Surrogate-model predictions

surrogate r2SCAN+rVV10 predicts that LaCd(110)/V$_{2}$AlC(0001) has a work of separation W$_{sep}$ of 2.94 J/m².
surrogate r2SCAN+rVV10 predicts that Al(100)/cubic CuI(100) (remark: this method failed a lab check: work of separation) has a work of separation W$_{sep}$ of 0.79 J/m².
surrogate r2SCAN+rVV10 gives Ag(111)/hexagonal ZnS(0001)A (remark: this method failed a lab check: work of separation) a work of separation W$_{sep}$ of 0.88 J/m².
surrogate r2SCAN+rVV10 predicts that P4/mbm Nb3Si2(100) on Pnma PdGe(101) has a work of separation W$_{sep}$ of 3.3 J/m².
surrogate r2SCAN+rVV10 predicts that YScO$_{3}$(100)/ilmenite-type CaSnO$_{3}$(10-14) has a work of separation W$_{sep}$ of 2.31 J/m².
surrogate r2SCAN+rVV10 predicts that Im-3m Ta(110) on P-3m1 CaO2H2(0001) (remark: this method failed a lab check: work of separation) has a work of separation W$_{sep}$ of 0.37 J/m².
surrogate r2SCAN+rVV10 gives NbIr$_{3}$(100)/SnO(001) (remark: this method failed a lab check: work of separation) a work of separation W$_{sep}$ of 2.45 J/m².
surrogate r2SCAN+rVV10 predicts that PtSb(10-10)/Zr$_{5}$Ge$_{3}$(10-10) has a work of separation W$_{sep}$ of 2.91 J/m².
surrogate r2SCAN+rVV10 predicts that TiSe(10-10)/SrCN$_{2}$(11-20) (remark: this method failed a lab check: work of separation) has a work of separation W$_{sep}$ of 0.54 J/m².
surrogate r2SCAN+rVV10 predicts that Mn$_{2}$Au(103)/NbAu$_{2}$(11-20) has a work of separation W$_{sep}$ of 3.33 J/m².
surrogate r2SCAN+rVV10 gives VIr$_{3}$(110)/ScGe(001) a work of separation W$_{sep}$ of 4.42 J/m².
surrogate r2SCAN+rVV10 predicts that I4/mmm MoSi2(101) on Pm-3m LiTl(100) has a work of separation W$_{sep}$ of 1.9 J/m².
surrogate r2SCAN+rVV10 predicts that MnAl(001)/NiSb$_{2}$(010) has a work of separation W$_{sep}$ of 2.35 J/m².
surrogate r2SCAN+rVV10 gives PtF$_{4}$(110)/Ag$_{2}$ZnSiO$_{4}$(010) a work of separation W$_{sep}$ of 1.49 J/m².
surrogate r2SCAN+rVV10 gives Li$_{3}$P(0001)/Na$_{2}$Se(111) a work of separation W$_{sep}$ of 0.46 J/m².
surrogate r2SCAN+rVV10 predicts that Mg(10-11)/Ti$_{3}$SiC$_{2}$(10-12) has a work of separation W$_{sep}$ of 2.27 J/m².
surrogate r2SCAN+rVV10 predicts that ZrN(100)/Li$_{3}$Sb(100) (remark: this method failed a lab check: work of separation) has a work of separation W$_{sep}$ of 1.43 J/m².
surrogate r2SCAN+rVV10 gives Ni(110)/CeO$_{2}$(110) (remark: this method failed a lab check: work of separation) a work of separation W$_{sep}$ of 1.74 J/m².
surrogate r2SCAN+rVV10 predicts that Al(111)/Li(111) has a work of separation W$_{sep}$ of 1.43 J/m².
surrogate r2SCAN+rVV10 predicts that ThRh$_{3}$(110)/LiZnP(110) (remark: this method failed a lab check: work of separation) has a work of separation W$_{sep}$ of 3.17 J/m².
surrogate r2SCAN+rVV10 predicts that PrMg$_{2}$(111)/Sc$_{3}$InN(100) has a work of separation W$_{sep}$ of 1.92 J/m².
surrogate r2SCAN+rVV10 gives Im-3m V(110) on I4/mcm Cr5B3(112) a work of separation W$_{sep}$ of 5.69 J/m².
surrogate r2SCAN+rVV10 predicts that YMg(100)/HfS$_{2}$(0001) (remark: this method failed a lab check: work of separation) has a work of separation W$_{sep}$ of 2.13 J/m².
surrogate r2SCAN+rVV10 gives Im-3m Fe(110) on P4/mmm MnPd(001) a work of separation W$_{sep}$ of 4.61 J/m².
surrogate r2SCAN+rVV10 gives P63/mmc Co(10-11) on I41md NbAs(103) a work of separation W$_{sep}$ of 2.84 J/m².
surrogate r2SCAN+rVV10 predicts that Fm-3m Co(100) on Pmn21 Ag3AsS4(010) (remark: this method failed a lab check: work of separation) has a work of separation W$_{sep}$ of 2.01 J/m².
surrogate r2SCAN+rVV10 predicts that Fm-3m Al(110) on Pm-3m KMgF3(100) (remark: this method failed a lab check: work of separation) has a work of separation W$_{sep}$ of 0.41 J/m².
surrogate r2SCAN+rVV10 predicts that Ag$_{2}$F(01-11)/CdCl$_{2}$(0001) (remark: this method failed a lab check: work of separation) has a work of separation W$_{sep}$ of 0.41 J/m².
surrogate r2SCAN+rVV10 gives I41md NbP(001) on P63/mmc PtSb(10-10) a work of separation W$_{sep}$ of 2.6 J/m².
surrogate r2SCAN+rVV10 predicts that Nb$_{3}$Te(110)/PtGe$_{2}$(110) has a work of separation W$_{sep}$ of 4.18 J/m².
surrogate r2SCAN+rVV10 gives triclinic HfZrO$_{4}$(101) [baddeleyite (-101)]/BaMg$_{2}$P$_{2}$(10-11) a work of separation W$_{sep}$ of 1.28 J/m².
surrogate r2SCAN+rVV10 gives Pnma HfSi(001) on Cmcm YSi(111) a work of separation W$_{sep}$ of 2.1 J/m².